Estimated by a model fitted to DFT

With estimated DFT-r2SCAN, we obtain for migration of the H interstitial in orthorhombic NiSi a migration barrier of 0.45 eV.